amorphous Sn$_{18.6}$In$_{10.5}$Hf$_{6}$O$_{64.9}$ / ML-r2SCAN with HSE06's shift (remark: a learned potential made the glass; this method failed a lab check) / predicted Tauc-plot optical bandgap: 2.67 eV